Machine-learning estimates, not calculations

Compound & Method & Work of separation [J m⁻²] \\
\hline
potassium nitrate (11-20)/In4Sn3O12(001) junction & ML-estimated r²SCAN+rVV10 & 0.76 \\